Y5WZn4 (R3m)
functional: ML-r2SCAN
shear modulus G: 36 GPa